Estimates for ideal, clean interfaces

We ran ML-r2SCAN+rVV10 on a film of Pa-3 CuS2 (110) on P4/nmm LaCuOS (102) (remark: this method failed a lab check: work of separation) and found that its work per unit area to separate the interface into two free surfaces is 0.78 J/m².

We ran ML-r2SCAN+rVV10 on Cmcm ZrSi2(001) on I4/mcm W2B(101) and found that its work per unit area to separate the interface into two free surfaces is 4.14 J/m².